ML-r²SCAN+rVV10 gives YPoBr [Pmma] a hole mass of 0.42 m_e.
ML-r²SCAN+U+rVV10 gives MnAl$_2$Mo$_3$I$_6$Cl$_{11}$ [Pbcm, #57] a hole mass of 8.1 m_e.
ML-r²SCAN+U predicts that LuTeCr$_2$O$_8$ [F222, #22] has a hole mass of 8.3 m_e.
ML-r2SCAN meta-GGA predicts that Rb$_3$GdRu$_2$O$_8$ [P-3m1, #164] has a hole mass of 9.7 m_e.
ML-r²SCAN+U gives Cr$_3$Mo$_2$O$_{12}$ [Cm, #8] a hole mass of 8.5 m_e.
ML-HSE06 with spin-orbit coupling where it matters, averaged at 300 K, over all directions gives Be3SSe2 [Imm2] a mean hole mass in HSE06 of 0.51 mₑ.
ML-r²SCAN, averaged at 300 K, over all directions gives K$_6$LaSe$_2$N$_2$O$_{14}$ [R3, #146] a mean hole mass of 19.0 mₑ.
ML-r²SCAN+rVV10 predicts that MgCdTeSe [I212121] has a hole mass of 0.79 m_e.
ML-r2SCAN meta-GGA predicts that Sn3AsF9 [Pbcm] has a hole mass of 2.06 m_e.
ML-r²SCAN+U gives MgSb$_5$O$_{12}$ [C2, #5] a hole mass of 3.9 m_e.
ML-r2SCAN meta-GGA predicts that Ca$_3$SnF$_8$ [Ama2, #40] has a hole mass of 3.2 m_e.
ML-r2SCAN meta-GGA gives Al3In2As5O20 [P-1] a hole mass of 7.7 m_e.